Estimates for ideal, clean interfaces

## ZrTe2 (0001) (P-3m1)/K2PtCl6 (100) (Fm-3m) interface
ML-predicted r²SCAN+rVV10 results
remark: this method failed a lab check: work of separation
work of interfacial separation: 0.2 J/m^2